Compound & Symmetry & Method & Shear modulus [GPa] \\
\hline
Ru2La2Sb & C2/c & ML-r2SCAN meta-GGA & 27.2 \\
Pt3Pd5 & P4/mmm & ML-r2SCAN meta-GGA & 61 \\
Si7Ti & R-3m & ML-r2SCAN meta-GGA & 68 \\
Pt3PdGa9Mg4 & P2_1/m & ML-r2SCAN meta-GGA & 32.3 \\
ScBe2Cd6GaSe10 & I-43m & ML-r2SCAN meta-GGA & 14.6 \\
La2AgZn7 & P-4m2 & ML-r2SCAN meta-GGA & 20.8 \\
SnSc2LiNaO6 & P1 & ML-r2SCAN meta-GGA & 62 \\
NiV2Te4S2 & C2/m & ML-r2SCAN+rVV10 & 17.2 \\
CdNa2TeS & Ima2 & ML-r2SCAN meta-GGA & 12.0 \\
BeMoSi & Pnma & ML-r2SCAN meta-GGA & 127 \\
PdRh5Y6 & Cmmm & ML-r2SCAN meta-GGA & 33.0 \\
MnFeRhAu & F-43m & ML-r2SCAN meta-GGA & 55 \\
Ga4NbCaS & P4/nmm & ML-r2SCAN meta-GGA & 36.3 \\
K4MgSe7 & R3m & ML-r2SCAN meta-GGA & 9.8 \\
Sn6Ru4Ce & I-42m & ML-r2SCAN meta-GGA & 65 \\
Ta2CIr & P63/mmc & ML-DFT (PBEsol) & 124 \\